ML-r2SCAN+rVV10 gives TbMg(100) (Pm-3m) on top of Cu(110) (Fm-3m) (remark: this method failed a lab check) a work of separation of 2.98 J m-2.
ML-r2SCAN+rVV10 gives CaWO₄(001) (I4₁/a) on top of LaAlO₃(01-12) (R-3c) (remark: this method failed a lab check) a work of separation of 1.20 J m-2.